ML estimates.

Task: estimate the ML-r2SCAN0 result for Na2Li2BeSi2SnSe8 [I-4m2, #119].
Answer: predicted least direct gap 3.1 eV

Task: estimate the ML-r2SCAN result for Y4Pt2Cu [R-3m, #166].
Answer: lowest plasma frequency 3.6 eV

Task: estimate the ML-r2SCAN+rVV10 and r2SCAN result for CsHgI3 [P3121].
Answer: largest longitudinal d 12 pC/N

Q: What does ML-r2SCAN give for Sr2AgIn3Sn4 [P-4m2, #115]?
A: The volume is 29 Å³ per atom.

Task: estimate the ML-r2SCAN+rVV10 result for Tl4P6PbSe3S9 [P-42m, #111].
Answer: cohesive energy 3.4 eV/atom

Task: estimate the ML-r2SCAN shifted to the HSE06 gap result for Sr4Bi3SbO12 [C2/m].
Answer: refractive index at 589 nm 2.7

Task: estimate the ML-r2SCAN+rVV10 and r2SCAN result for CsYZnSe3 [Cmcm, #63].
Answer: mean longitudinal polar phonon 23 meV

Task: estimate the ML-r2SCAN result for CuAl5Se8 [C2].
Answer: Young's modulus 69 GPa

Q: What does ML-r2SCAN+U give for Ca2MnWO6 [P21/c, #14] (temperature: 300 K)?
A: The heat capacity weighted anharmonic linewidth percent of frequency is 2.7.

Task: estimate the ML-r2SCAN result for Ca3TcAs2PtO12 [C2/c, #15].
Answer: magnetic moment 0.00 μB per atom

Q: What does ML-r2SCAN give for Sn3Co6Ge2As [Immm, #71]?
A: The size of the spin polarisation at Fermi level is 1 %.

Task: estimate the ML-r2SCAN result for Rb3Au3Sb2 [R-3m, #166].
Answer: predicted least direct gap 1.4 eV

Task: estimate the ML-r2SCAN+rVV10 result for AgGa3P2Te2 [P-4m2].
Answer: predicted least direct gap with spin-orbit coupling 0.4 eV

Q: What does ML-r2SCAN give for ZnGeV2O8 [P-3, #147] (temperature: 300 K)?
A: The isochoric heat capacity is 2.4 MJ/(m³ K).

Task: estimate the ML-PBEsol+U result for Ag3PbF7 [Cm, #8].
Answer: largest longitudinal e 0.4 C/m²

Task: estimate the ML-HSE06 + spin-orbit coupling result for the In0.375Ga0.625As0.4375Sb0.5625/In0.6875Ga0.3125P0.3125Sb0.6875 heterojunction grown on GaSb(110).
Answer: predicted first layer's gap 0.25 eV